compound; symmetry; system; functional; ionization energy [eV]
Mg₂HgBe₂Se₅(1110) surface; I4̄m2, no. 119; from the bulk band edges; ML-r²SCAN+rVV10; 5.86
Li₂TeS₃(110) surface; Cmc2₁, no. 36; from the bulk band edges; ML-HSE; 6.28
BeH₂(301) surface; Pnma, no. 62; from the bulk band edges; ML-HSE; 8.38
Nb₃Cr₂Pd₃F₂₆(103) surface; Imma, no. 74; from the bulk band edges; ML-HSE; 8.09
Li₂Nb₂SeS₃(011̄1) surface; P3m1, no. 156; from the bulk band edges; ML-r²SCAN+rVV10; 4.03
Yb₂(Y₂S₄)(HPS₃)₂·4H₂O(100) surface; P1̄, no. 2; from the bulk band edges; ML-HSE; 6.81
ZnGeWO₆(0001) surface; P312, no. 149; from the bulk band edges; ML-r²SCAN+U; 7.48
KNiH3; P63/mmc; (20-21) surface, from the bulk band edges; ML-HSE; 4.22
In2(W2O4)(SeO3)2·4H2O; P-1; (101) surface, from the bulk band edges; ML-HSE; 6.47
γ-TaON(010) surface; -; from the bulk band edges; ML-r²SCAN; 6.70
Ba7SrGe8P16; P21; (101) surface, from the bulk band edges; ML-r²SCAN; 3.99
Y₂TiS₄(010) surface; Pca2₁, no. 29; from the bulk band edges; ML-r²SCAN; 4.43